Machine-learning estimates, not calculations

compound; theory; remark; work of separation [J/m²]
trigonal Er2O2Se (0001) covered by trigonal NiTe2 (0001); ML-estimated r²SCAN+rVV10; this method failed a lab check: work of separation; 0.53
Pt(001) on GaN(11−20) (wurtzite structure); ML-estimated r²SCAN+rVV10; this method failed its lab check; 2.56